Machine-learning estimates, not calculations

surrogate HSE06 gives a vacancy on the C sublattice in the first coordination shell of an interstitial Mn atom in 4H-SiC (P63mc) a binding energy (positive if they attract) (v_C(+1) + Mn_i(+1) → v_C–Mn_i(+2)) of 2.32 eV.
ML-predicted HSE06 predicts that O at an interstitial site as a nearest neighbour of Mg substituting for Hf in ferroelectric orthorhombic HfO2 has a binding energy at E_F = the host's own trapped hole's level of 0.51 eV.
surrogate HSE06 predicts that the F_As-Sb_Ga pair in zinc-blende GaAs has an energy released by the reaction F_As(0) + Sb_Ga(+2) → F_As–Sb_Ga(+2) of 1.04 eV.